crystal  symmetry  theory  result
Hf4PdCu  No. 65  ML-r2SCAN  bulk modulus 137 GPa
Y6ZrS8  No. 225  ML-HSE06  predicted band gap 0.0 eV